These calculated values have been blurred a little, so none is exact.

Note on orthorhombic RuSb2(110) on tetragonal InGaP2(112) [zincblende (110)]: interface separation energy with approximate r²SCAN+rVV10 is about 1.1 J m⁻².
Going by approximate DFT-HSE06, the (0/-) level's depth below the conduction band minimum for H at an interstitial site neighboring an Al-site vacancy in aluminum nitride (AlN) should be 4.21 eV.
Approximate DFT-r2SCAN segregation energy E_seg from the AlN interior for Cd replacing Al or Ga at the interface of AlN grown on GaN(0001) (sheet concentration of 2.85×10¹⁴ atoms/cm²): -0.2 eV.
For interstitial chlorine at the interface of germanium grown on (110)-oriented silicon (sheet concentration of 1.59×10¹⁴ atoms/cm²) (remark: another sort of site lies lower), the interfacial segregation energy (Ge bulk reference) at the approximate DFT-HSE06 level of theory is about 0.04 eV.
For a system consisting of interstitial H in Si2N2O (Cmc21), the approximate DFT-r2SCAN (+/-) level relative to the valence band maximum is about 3.0 eV.
For largely disordered MgNb on amorphous HfO2 with 4.5 O/nm² between them (remark: a learned potential made the glass; doubtful), approximate r²SCAN with HSE06 band edges gives the hole injection barrier as about 4.73 eV.
With approximate HSE06 with spin–orbit coupling, the band offset CBM(Cd0.1875Mg0.8125S0.9375Te0.0625) − CBM(ZnSe) for ZnSe/Cd0.1875Mg0.8125S0.9375Te0.0625 on Zn0.375Mg0.625S(001) is about 0.1 eV.
The table lists the approximate DFT-HSE06 binding energy of the complex for neutral pair from neutral constituents (> 0 is attractive) for a La atom occupying an Al lattice site neighboring a La atom occupying an Al lattice site in alpha-alumina (R-3c) as 0.21 eV.
Estimated energy of the substitutional solute in the first atomic layer on the Si side, relative to the primary interface site for interstitial Cu at the GaP/Si(001) interface (sheet concentration of 1.69×10¹⁴ atoms/cm²) (approximate DFT-r2SCAN): about -0.07 eV.
The approximate DFT-r2SCAN data give the segregation energy E_seg from the GaAs interior for C substituting for As at the In0.25Ga0.75As/GaAs(001) heterointerface (sheet concentration of 0.78×10¹⁴ atoms/cm²) as about 0.0 eV.
Entry for PtSeTe/MoxW1−xSe2 (x = 0.25) bilayer (remark: this method failed a lab check: barrier for holes): approximate r²SCAN+rVV10 with HSE06 band edges band offset VBM(Mo0.25W0.75Se2) − VBM(PtSeTe) = -0.83 eV.
Question: For trigonal SiO2(10-10) grown on tetragonal SnO2(100), what is the band offset VBM(SiO2) − VBM(SnO2) in approximate r²SCAN+rVV10 with HSE06 band edges? Answer: -0.5 eV.
If you need the binding energy of the complex for N_O^{2+} + Sc_Hf^{-} ⇌ (N_O-Sc_Hf)^{+} (> 0 is attractive) for N on O's site next to Sc on Hf's site in monoclinic HfO2 (P21/c), approximate PBE0 gives 0.64 eV.
In the approximate DFT-HSE06 description of Fe replacing Al or Ga at the interface of Al0.5Ga0.5As grown on GaAs(001) (sheet concentration of 1.56×10¹⁴ atoms/cm²), the shift in band alignment of Al0.5Ga0.5As with respect to GaAs is 0.03 eV.
With exchange and correlation described by approximate DFT-r2SCAN, the segregation energy E_seg from the In0.25Ga0.75N interior for Se substituting for N at the In0.25Ga0.75N/GaN(0001) heterointerface (sheet concentration of 2.85×10¹⁴ atoms/cm²) is about -0.07 eV.
The approximate dielectric-dependent hybrid with spin–orbit coupling functional places the band offset VBM(NaNbO3) − VBM(LaAlO3) for the NaNbO3/LaAlO3 heterojunction on LaAlO3(001) at about 0.03 eV.
Next is a Zr-site vacancy neighboring a Ge atom occupying a Zr lattice site in monoclinic zirconia (P2_1/c) (remark: the host may rearrange around Ge_Zr–v_Zr(-2); Ge_Zr–v_Zr(-4) may not be converged), where approximate DFT-r2SCAN puts the (2-/4-) level relative to the valence band maximum at about 1.31 eV.
